ML-r²SCAN predicts that MgTa2Cr3Pt2N5 (Cm, no. 8) has a N(E_F) of 0.205 per eV per atom.
ML-r2SCAN+rVV10 gives La4SbS2Se (P2/m, no. 10) a N(E_F) of 0.457 per eV per atom.